Ba2TeBr2 (Cm) / ML-HSE06+D3 / predicted band gap E_g 3.32 eV
Li3AgRh4Cd4In4 (P4/mmm) / ML-DFT-HSE06 / predicted band gap E_g 0.00 eV
SrTi2MnP4O15 (P1) / ML-DFT-HSE06 / predicted band gap E_g 2.20 eV
Nd2Si2O7 (C2/m) / ML-DFT-HSE06 (remark: 4f levels left out) / predicted band gap E_g 6.18 eV